{"formula": "KInF4", "sg": "C2/c", "xc": "ML-r2SCAN meta-GGA", "mdh* [m₀]": 14.4}
{"formula": "ordered BiBr0.6Cl0.4O", "sg": "Pnma, orthorhombic", "case": "calculated at 300 K", "xc": "ML-r2SCAN+rVV10", "lattice thermal conductivity [W/(m·K)]": 0.92}
{"formula": "Y8SbAs3S10O8", "sg": "Cmcm", "xc": "ML-r2SCAN meta-GGA", "stiffness coefficient c12 [GPa]": 47}
{"formula": "NiMg4Ag5", "sg": "P4/mmm, tetragonal", "xc": "ML-r2SCAN meta-GGA", "700–1350 nm absorption cross section per volume of a sphere in water in the small-particle limit [μm²/μm³]": 2.90}
{"formula": "TiPt5Al", "sg": "P4/mmm", "xc": "ML-r2SCAN meta-GGA", "stiffness coefficient c13 [GPa]": 171}
{"formula": "ScAgSn", "sg": "P-62m, hexagonal", "xc": "ML-r2SCAN meta-GGA", "interband imaginary permittivity ε″ at 1.25 eV": 25.9}
{"formula": "SnInAu", "sg": "F-43m", "xc": "ML-r2SCAN meta-GGA", "400–700 nm absorption cross section per volume of a sphere in water in the small-particle limit [μm²/μm³]": 10.4}
{"formula": "Zr4RhAg", "sg": "P4/mmm, tetragonal", "xc": "ML-r2SCAN meta-GGA", "L*": 81.2}
{"formula": "ordered Si1.5Ge1.5Fe", "sg": "P63/mcm, hexagonal", "xc": "ML-r2SCAN meta-GGA", "interband imaginary permittivity ε″ at 0.5 eV": 34.6}
{"formula": "Li2AuTl", "sg": "F-43m, cubic", "xc": "ML-r2SCAN meta-GGA", "unscreened Drude plasma frequency ħω_p [eV]": 7.11}
{"formula": "Ba4Sr3Ca2In4Ga2As12", "sg": "Fdd2, orthorhombic", "case": "calculated at 300 K", "xc": "ML-r2SCAN+rVV10", "four-phonon scattering as a percentage of all scattering of heat-carrying phonons": 9.5}
{"formula": "BaNiPuO6", "sg": "P-31c, trigonal", "xc": "ML-r2SCAN+U", "hole effective mass in the ab plane [m₀]": 6.7}
{"formula": "Al12ZnPd2Au3", "sg": "P4/mnc, tetragonal", "xc": "ML-r2SCAN meta-GGA", "luminous transmittance of a 10 nm thick film [%]": 28.0}
{"formula": "La3Mn3Ni2Se2O16", "sg": "P1", "xc": "ML-r2SCAN+U", "mdh* [m₀]": 5.3}
{"formula": "LiNbO3(11−20)–Na(110) interface", "xc": "ML-r2SCAN+rVV10", "interfacial distance [Å]": 1.29}
{"formula": "MnPt2Ir5", "sg": "Pm, monoclinic", "xc": "ML-r2SCAN meta-GGA", "mean interband ε″ (800–2500 nm)": 89.8}
{"formula": "C4Cl20MnN4Te2", "sg": "C2/c, monoclinic", "case": "neutral carbon vacancy, C-rich growth conditions", "xc": "ML-r2SCAN+rVV10", "ΔEf without atomic relaxation [eV]": 5.00}
{"formula": "V4GaPN2", "sg": "Pc, monoclinic", "xc": "ML-r2SCAN meta-GGA", "interband imaginary permittivity ε″ at 0.5 eV": 68}
{"formula": "Sc9AlPd14Au15", "sg": "P-3m1, trigonal", "xc": "ML-r2SCAN meta-GGA", "intensity reflection coefficient at 650 nm [%]": 50.1}
{"formula": "Pt3CuBi4", "sg": "P-43m, cubic", "xc": "ML-r2SCAN+rVV10", "mean interband ε″ (800–2500 nm)": 44.2}
{"formula": "C26H10F2N4Se2", "sg": "P-1, triclinic", "xc": "ML-r2SCAN+rVV10", "stiffness coefficient c13 [GPa]": 11}
{"formula": "Sr2YNbS6", "sg": "P21/c, monoclinic", "xc": "ML-HSE06 hybrid DFT", "index of refraction": 2.76}
{"formula": "AlIn4S8", "sg": "F-43m", "xc": "ML-r2SCAN meta-GGA", "lowest-energy plasmon [eV]": 8.8}
{"formula": "Mg2In6Se10S", "sg": "Cm, monoclinic", "xc": "ML-r2SCAN+rVV10 and r2SCAN", "maximum longitudinal piezoelectric stress coefficient [C/m²]": 0.25}